Note: every value here is a machine-learned estimate of the named method's result; none was calculated or measured. Some random noise has been added.

We consider the defect formed when the V_S defect captures an adsorbed cobalt atom in ML WS2, for which the ML-predicted HSE06 binding energy (energy released when two neutral defects form a neutral pair) is 2.6 eV.
Question: For interstitial Nb next to interstitial Zn in C (Fd-3m), what is the binding energy E_b (neutral defects, positive = bound) in ML-predicted HSE06? Answer: 5.1 eV.
With the ML-predicted HSE06 functional, the binding energy of the complex for neutral defects (energy cost of separating the pair) for a Ta_Ca-Li_i pair in fluorite calcium fluoride works out to about 0.40 eV.
The predicted pair binding energy for neutral defects (positive means attraction) for the Wᵢ–N_O pair in θ-Al₂O₃ (C2/m, no. 12), using ML-predicted HSE06, is 5.03 eV.
Turning to iron at an interstitial site neighboring a nitrogen dopant on an oxygen site (Fe$_{i}$–N$_{O}$) in zinc monoxide (ZnO), the ML-predicted HSE06 binding energy of the complex for neutral defects (positive means attraction) amounts to about 2.3 eV.
ML-predicted HSE06 predicts the pair binding energy for neutral defects (energy released on pairing) for the S_As–Cr_i complex in B3 AlAs to be 0.45 eV.
We consider a complex of a silver-for-zinc substitution and an antimony-for-sulfur substitution in cubic ZnS, for which the ML-predicted HSE06 pairing energy for neutral defects (positive means attraction) is 1.1 eV.
Note on the complex formed by Au at an interstitial site and Mg replacing Y (Au_i–Mg_Y) in C-type Y2O3: binding energy of the complex (positive if bound) for neutral defects with ML-predicted HSE06 is 2.42 eV.
In the ML-predicted HSE06 description of a pair made of a Ru-for-B substitution and an As monovacancy (Ru_B–V_As) in cubic boron monoarsenide (F4̄3m, no. 216), the association energy (positive if bound) for neutral pair from neutral constituents is 3.0 eV.
In the case of the sodium-selenium pair (Na(i)–Se(O)) in monoclinic zirconium oxide, the binding energy (positive if they attract) (between neutral defects) from ML-predicted HSE06 is 0.1 eV.
With ML-predicted HSE06, the association energy for neutral defects (> 0 is attractive) for a Zr(i)-Zr(i) pair in fluorite CeO2 is 0.5 eV.
Estimated binding energy (positive if bound) for neutral defects for a Sc interstitial next to an Au-on-Ga substitution in alpha-GaN (ML-predicted HSE06): 5.3 eV.
The ML-predicted HSE06 E$_{b}$ (positive = bound) for neutral defects for Si on O's site next to W on Ge's site in alpha-quartz GeO2 (P3121) is -0.3 eV.
For Fe$_\text{Ga}$-Co$_\text{i}$ in zinc-blende gallium arsenide (F$\bar{4}$3m, No. 216), we find the ML-predicted HSE06 pairing energy for neutral defects (positive means attraction) to be about 1.4 eV.
Using ML-predicted HSE06, we find that the binding energy for neutral pair from neutral constituents (positive means attraction) for the Ru interstitial next to the Na interstitial in rutile tin dioxide (P4_2/mnm) is 0.6 eV.
The ML-predicted HSE06 number for the pair binding energy (neutral pair from neutral constituents, isolated defects minus complex) of the H_i–P_S pair in 2H-MoS2 is 2.4 eV.
